Machine-learning estimates

formula  theory  remark  predicted Tauc band gap [eV]
a-Te52Ge26Se16S6  ML-r2SCAN with HSE06's shift  a learned potential made the glass; this method failed a lab check  0.78
a-Se48Sb46In6  ML-r2SCAN with HSE06's shift  a learned potential made the glass; this method failed a lab check  0.74
amorphous Bi65Ga35 oxide  ML-r2SCAN with HSE06's shift  a learned potential made the glass; this method failed a lab check  3.27
a-GeO2-BaO-La2O3 (38.2 mol% BaO and 12.4 mol% La2O3, balance GeO2)  ML-r2SCAN with HSE06's shift  a learned potential made the glass; this method failed a lab check  5.02
a-Al0.53Si0.47O1.1N0.43  ML-r2SCAN with HSE06's shift  a learned potential made the glass; this method failed a lab check  5.38
a-Ge44Te36As12Si8  ML-r2SCAN with HSE06's shift  a learned potential made the glass; this method failed a lab check  0.46
amorphous Al64Si22B14 oxide  ML-r2SCAN with HSE06's shift  a learned potential made the glass; this method failed a lab check  6.16
a-SiO2-ZnO-CaO-P2O5 (23.4 mol% ZnO, 18.1 mol% CaO and 6.4 mol% P2O5, balance SiO2)  ML-r2SCAN with HSE06's shift  a learned potential made the glass; this method failed a lab check  5.40
amorphous Si94Lu6 oxide  ML-r2SCAN with HSE06's shift  a learned potential made the glass; this method failed a lab check  7.21
a-Ti42Se40Ta18  ML-r2SCAN with HSE06's shift  a learned potential made the glass; this method failed a lab check  2.57
amorphous Mg76B24 oxide  ML-r2SCAN with HSE06's shift  a learned potential made the glass; this method failed a lab check  5.04
amorphous As61Ge6Se33  ML-r2SCAN with HSE06's shift  a learned potential made the glass; this method failed a lab check  1.18
a-Si0.51Al0.26Y0.14B0.09O0.72N0.69  ML-r2SCAN with HSE06's shift  a learned potential made the glass; this method failed a lab check  4.73
a-Si0.53Mg0.37B0.1O0.87N0.47  ML-r2SCAN with HSE06's shift  a learned potential made the glass; this method failed a lab check  5.22
a-HfO2-SnO2-BaO-Al2O3 (21.5 mol% SnO2, 6.2 mol% BaO and 2.6 mol% Al2O3, balance HfO2)  ML-r2SCAN with HSE06's shift  a learned potential made the glass; this method failed a lab check  4.61
a-B2O3-SiO2-Ta2O5 (45.1 mol% B2O3 and 5.3 mol% Ta2O5, balance SiO2)  ML-r2SCAN with HSE06's shift  a learned potential made the glass; this method failed a lab check  6.18